Approximate values from a learned model for known or invented materials (not first-principles results)

We ran ML-r²SCAN+rVV10 on a Sb(01-12) contact to ZrSe2 monolayer and found that its unrelaxed work of separation W_sep is 0.36 J/m^2.
When B3H10C19N5 in P212121 is calculated with ML-r²SCAN+rVV10, the m_e* is 3.8 m0.
We ran ML-r²SCAN on BaCa2Ag3 in P4/mmm and found that its bulk elastic modulus is 33.7 GPa.
We ran an ML model of the study of adsorption in HSE06 (starting from r²SCAN's structures) on the (010) surface of barium gold tin selenide BaAu2SnSe4 in C2221 and found that its HSE06 adsorption energy of OH is 0.80 eV.
We ran ML-r²SCAN on intermetallic Ca8Y8In3Ga3 in P3m1 and found that its estimated band-gap energy is 0.00 eV.
When the potassium calcium aluminum fluoride K2CaAlF7 in Immm is calculated with ML-HSE06, the electronic contribution to the dielectric constant is 1.90.
We ran an ML model of the study of adsorption in HSE06 (starting from r²SCAN's structures) on the (21-34) surface of sodium calcium zirconium nitride NaCa3Zr4N8 in R-3m and found that its DFT-HSE06 adsorption energy of atomic nitrogen is 0.57 eV.
When Be4HgTeSe3 in R3m is calculated with ML-r²SCAN, the heat of formation is -0.62 eV atom⁻¹.